# A fitted model's guesses

| compound | symmetry | theory | ionic permittivity |
|---|---|---|---|
| magnesium arsenide (MgAs2) | Cc | ML-DFT (r2SCAN) | 2.85 |